Neural-network predictions for possibly hypothetical materials (not simulated directly):

With ML-r2SCAN shifted to the HSE06 gap, we obtain for orthorhombic LiEuTiO₄ in Pbcm a linear absorption coefficient (direct transitions, 589 nm) of 0.0 per μm. Calculations on orthorhombic ScPt₃ in Cmmm with ML-r2SCAN yield a T_vis of a 10 nm film of 13.8 %.